# Values estimated by a neural network for known or invented materials (not simulated directly)

We ran ML-r2SCAN with HSE06 band edges on YGa6 on Si(111), with segregated As (remark: this method failed a lab check) and found that its electron injection barrier is 0.29 eV.

When Ca$_2$N on a CdSe(0001) substrate is calculated with ML-r2SCAN with HSE06 band edges (remark: this method failed a lab check), the electron injection barrier is -0.45 eV.

We ran ML-r2SCAN with HSE06 band edges on ScPt on a SiGe(100) substrate (remark: this method failed a lab check) and found that its electron injection barrier is 0.40 eV.

We ran ML-r2SCAN with HSE06 band edges on YNi on an O-terminated diamond(100) substrate (remark: this method failed a lab check) and found that its electron injection barrier is 3.97 eV.